Rough figures, taken from calculations and perturbed at random

| formula | symmetry | system | theory | remark | charge-state transition level (-3/-5) referenced to the VBM [eV] |
|---|---|---|---|---|---|
| monoclinic HfO2 | P21/c | vacancy of Hf next to interstitial H | approximate hybrid DFT (HSE06) | the host may rearrange around v_Hf–H_i(-5); v_Hf–H_i(-5) may not be converged | 5.52 |